Surrogate-model predictions

{"compound": "film of ZrTe₂(0001) on RbAlF₄(100)", "method": "ML-estimated r2SCAN+rVV10", "remark": "this method failed a lab check: work of separation", "work of separation [J/m²]": 0.2}
{"compound": "film of CuS₂(100) on CoPt(001)", "method": "ML-estimated r2SCAN+rVV10", "work of separation [J/m²]": 2.84}
{"compound": "P21/c MoO2(10-1) on Pnnm RuAs2(010)", "method": "ML-estimated r2SCAN+rVV10", "remark": "this method failed a lab check: work of separation", "work of separation [J/m²]": 0.93}
{"compound": "film of HfIr₃(100) on BiCuS₂(001)", "method": "ML-estimated r2SCAN+rVV10", "remark": "this method failed a lab check: work of separation", "work of separation [J/m²]": 2.57}